Surrogate-model predictions

tetragonal Sr2TiO4 (001) on top of tetragonal CaZnF4 (001)
functional: surrogate r2SCAN+rVV10
work per unit area to separate the interface into two free surfaces: 1 J m-2

cubic Cu (110) on top of monoclinic Nb6C5 (110)
functional: surrogate r2SCAN+rVV10
work per unit area to separate the interface into two free surfaces: 3.7 J m-2

rhombohedral CdCl2 (0001) on top of cubic ScF3 (110)
functional: surrogate r2SCAN+rVV10
work per unit area to separate the interface into two free surfaces: 0.2 J m-2

hexagonal Pt2Ge (10-10) on top of orthorhombic Rh2O3 (100)
functional: surrogate r2SCAN+rVV10
remark: this method failed a lab check: work of separation
work per unit area to separate the interface into two free surfaces: 2.1 J m-2

orthorhombic NbB (111) on top of rhombohedral MoS2 (0001)
functional: surrogate r2SCAN+rVV10
remark: this method failed a lab check: work of separation
work per unit area to separate the interface into two free surfaces: 1.1 J m-2

orthorhombic TaB (111) on top of hexagonal Ti (10-11)
functional: surrogate r2SCAN+rVV10
work per unit area to separate the interface into two free surfaces: 5 J m-2

tetragonal MnIr (112) on top of tetragonal Hf3Te2 (001)
functional: surrogate r2SCAN+rVV10
work per unit area to separate the interface into two free surfaces: 1.3 J m-2

Ni(001) on O-ended PdCoO2(0001) (delafossite structure)
functional: surrogate r2SCAN+rVV10
remark: this method has passed no lab check, and failed one on pairs that react
reversible work per unit area to separate the interface into two free surfaces: 4.2 J m-2